Rough figures, taken from calculations and perturbed at random

formula	symmetry	case	theory	remark	result
α-quartz SiO2	P3221	B on Si's site next to Ge on Si's site	approximate HSE06	-	binding energy of the complex formed via B_Si(-1) + Ge_Si(0) → B_Si–Ge_Si(-1) -0.06 eV
polar orthorhombic HfO2	-	Sr replacing a Hf atom beside a Sr atom occupying a Hf site	approximate HSE06	-	binding energy (positive if they attract) (Sr_Hf(0) + Sr_Hf(0) → Sr_Hf–Sr_Hf(0)) 0.28 eV
alpha-Al2O3	-	substitutional carbon on the oxygen sublattice paired with a fluorine atom occupying an oxygen site	approximate HSE06	-	binding energy (positive if they attract) (between neutral defects) 5.21 eV
wurtzite GaN	P63mc	magnesium atom occupying a gallium site paired with a gallium vacancy	approximate HSE06	Mg_Ga–v_Ga(-4) may not be converged; Mg_Ga–v_Ga can rearrange into a lower defect	pair binding energy at total charge -4 -1.49 eV